Output of a DFT surrogate for possibly hypothetical materials (not calculations):

Q: What does ML-r2SCAN+rVV10 give for RuAl(110)/Mg₂SiO₄(100) (olivine type) (remark: this method failed a lab check)?
A: The interfacial work of separation is 1.0 J/m2.

Q: What does ML-r2SCAN+rVV10 give for triclinic C₁₈H₄Cl₄Co₄S₄ (space group P1̄)?
A: The predicted energy band gap is 0.6 eV.

Task: estimate the ML-DFT (r2SCAN) result for hexagonal Be₆AgSb₄ (space group P6̄m2).
Answer: compression modulus 68 GPa

Q: What does ML-DFT (r2SCAN) give for the (11-20) surface of LiHo3GeS7 (space group P63) (from the bulk band edges) (remark: 4f levels left out)?
A: The ionization potential is 4.9 eV.